Compound  Space group  System  Theory  Remark  Defect formation energy of the 0 charge state for EF at the valence band edge [eV]
Ag₃Na₃Sb₂  R3̄m  Hᵢ center, under the most favorable growth conditions for the defect  ML-r²SCAN+rVV10 with HSE06 band edges  further charges may be stable  1.86
AlCdSSb  R3m  Pm_Cd center, under the most favorable growth conditions for the defect  ML-r²SCAN+rVV10 with HSE06 band edges  further charges may be stable  1.89
CaSe₂Te₂Y₂  P2/m  V_Se center, under the most favorable growth conditions for the defect  ML-r²SCAN with HSE06 band edges  further charges may be stable  1.69
As₃O₆Sb  P2₁/m  Sb_As center, under the most favorable growth conditions for the defect  ML-r²SCAN+rVV10 with HSE06 band edges  further charges may be stable  0.27
ZnGe2P2  P-4  interstitial Ge, in the growth that favours it most  ML-r²SCAN with HSE06 band edges  further charges may be stable  3.31
GaTe  R3m  V_Te center, under the most favorable growth conditions for the defect  ML-r²SCAN+rVV10 with HSE06 band edges  further charges may be stable  1.87
ordered Ba₀.₂₅Ca₀.₇₅F₂  Pm3̄m  Fᵢ center, under the most favorable growth conditions for the defect  ML-r²SCAN with HSE06 band edges  further charges may be stable  1.57
Sr3AlP3  Cmce  Ti on Al's site, in the growth that favours it most  ML-r²SCAN+rVV10 with HSE06 band edges  further charges may be stable  0.76